Estimated by a model fitted to DFT

## TaN(10-10) (P-62m)/ferroelectric orthorhombic ZrO2(110) junction
estimated r2SCAN+rVV10 results
remark: this method failed a lab check: work of separation
work of separation: 3.49 J/m²

## Cu(001) coating on SrMoO3(110)
estimated r2SCAN+rVV10 results
remark: this method has passed no lab check, and failed one on pairs that react
work of separation: 1.46 J/m²

## Pm-3m CuAu3(100) on Pbca PdSe2(001)
estimated r2SCAN+rVV10 results
remark: this method failed a lab check: work of separation
work of separation: 1.5 J/m²

## tetragonal BaNb4O6(001)/orthorhombic CuTe(001) junction
estimated r2SCAN+rVV10 results
work of separation: 0.86 J/m²

## cubic Fe(110)/rock-salt CdO(100) junction
estimated r2SCAN+rVV10 results
remark: this method failed a lab check: work of separation
work of separation: 1.94 J/m²

## orthorhombic YGe(001)/tetragonal MgSiAs2(110) junction
estimated r2SCAN+rVV10 results
remark: this method failed a lab check: work of separation
work of separation: 1.46 J/m²

## face-centered cubic Ag(111)/hexagonal perovskite Ba5Ta4O15(0001) junction
estimated r2SCAN+rVV10 results
remark: this method failed a lab check: work of separation
work of separation: 0.55 J/m²

## cubic Xe(100)/perovskite KMgH3(110) junction
estimated r2SCAN+rVV10 results
work of separation: 0.17 J/m²

## hexagonal Ru(10-10)/trigonal CaMg2As2(10-11) junction
estimated r2SCAN+rVV10 results
remark: this method failed a lab check: work of separation
work of separation: 2.05 J/m²

## trigonal SrMg2Bi2(0001)/monoclinic As2Te3(001) junction
estimated r2SCAN+rVV10 results
work of separation: 0.47 J/m²

## trigonal PtSe2(0001)/cubic NbN(100) junction
estimated r2SCAN+rVV10 results
work of separation: 1.21 J/m²

## R3m NiS(11-20) on P4132 Mo3Al2C(110)
estimated r2SCAN+rVV10 results
work of separation: 3.28 J/m²

## cubic Cu3Au(100)/monoclinic CoGe(100) junction
estimated r2SCAN+rVV10 results
work of separation: 2.91 J/m²

## hexagonal Ti(0001)/cubic MgAg(110) junction
estimated r2SCAN+rVV10 results
work of separation: 2.84 J/m²

## Zr(0001) coating on Nb2O5(111)
estimated r2SCAN+rVV10 results
remark: this method failed a lab check: a work of adhesion's change between two substrates
work of separation: 3.62 J/m²

## tetragonal V8N(110)/cubic TbHg(110) junction
estimated r2SCAN+rVV10 results
work of separation: 3.13 J/m²

## Ag(001) coating on corundum-type In2O3(01−12)
estimated r2SCAN+rVV10 results
remark: this method failed a lab check: a work of adhesion's change between two substrates
work of separation: 1.29 J/m²

## β-WP2(010)/tetragonal YB4(110) junction
estimated r2SCAN+rVV10 results
work of separation: 2.47 J/m²

## I4/mmm In(001) on P3121 GeO2(01-11)
estimated r2SCAN+rVV10 results
remark: this method failed a lab check: work of separation
work of separation: 1.94 J/m²

## cubic V3Si(100)/TaN(10-10) (P-6m2) junction
estimated r2SCAN+rVV10 results
work of separation: 2.93 J/m²

## orthorhombic Fe3C(010)/orthorhombic InPO4(010) junction
estimated r2SCAN+rVV10 results
remark: this method failed a lab check: work of separation
work of separation: 1.88 J/m²

## cubic ScAl3(111)/orthorhombic CrB(010) junction
estimated r2SCAN+rVV10 results
work of separation: 4.03 J/m²

## orthorhombic Cr3C2(001)/tetragonal V8N(110) junction
estimated r2SCAN+rVV10 results
work of separation: 5.16 J/m²

## bcc Na(110)/monoclinic AlWO4(20-1) junction
estimated r2SCAN+rVV10 results
remark: this method failed a lab check: work of separation
work of separation: 1.66 J/m²

## hexagonal HfB2(0001)/tetragonal Nb4O5(100) junction
estimated r2SCAN+rVV10 results
work of separation: 3.99 J/m²

## hexagonal Mo2GaC(0001)/cubic Pd16S7(110) junction
estimated r2SCAN+rVV10 results
work of separation: 3.93 J/m²

## Hf(0001) on In2O3(11−20) (corundum structure)
estimated r2SCAN+rVV10 results
remark: this method failed a lab check: a work of adhesion's change between two substrates
work of separation: 4.79 J/m²

## cubic Si(100)/orthorhombic Sr3P4(110) junction
estimated r2SCAN+rVV10 results
work of separation: 1.51 J/m²

## cubic HoTl(100)/cubic Yb(111) junction
estimated r2SCAN+rVV10 results
work of separation: 2 J/m²

## orthorhombic TaNi3(100)/cubic La(100) junction
estimated r2SCAN+rVV10 results
work of separation: 3.2 J/m²

## Na(110) coating on polar orthorhombic hafnia-type HfO2(100)
estimated r2SCAN+rVV10 results
remark: this method failed a lab check: a work of adhesion's change between two substrates
work of separation: 0.9 J/m²

## orthorhombic MgTe2O5(001)/cubic CdS(110) junction
estimated r2SCAN+rVV10 results
work of separation: 0.42 J/m²